Learned estimates of DFT results for materials that may not exist

(103) Nd3YO2 surface (I4/mmm, #139)
functional: ML-r²SCAN
E_surf: 0.95 J/m^2

(010) BaRh3Ge2 surface (Cmm2, #35)
functional: ML-r²SCAN
E_surf: 1.19 J/m^2

(010) MgHfTa2Mo2O12 surface (Cmmm, #65)
functional: ML-r²SCAN+rVV10
E_surf: 1.18 J/m^2

(001) Sc6Ga2PCS3 surface (P1, #1)
functional: ML-r²SCAN
E_surf: 0.77 J/m^2